Surrogate-model predictions

With surrogate HSE06, we obtain for a pair made of interstitial N and Li substituting for Ce in cubic cerium(IV) oxide (remark: shallow levels aren't counted) a transition level (4-/3-) above Ev of 2.97 eV.
Calculations on Ge on In's site next to La on In's site in bixbyite In2O3 (space group Ia-3) with ML-predicted HSE06 yield a pairing energy (energy cost of separating the pair) for Ge_In• + La_In• ⇌ (Ge_In–La_In)•• of 0.11 eV.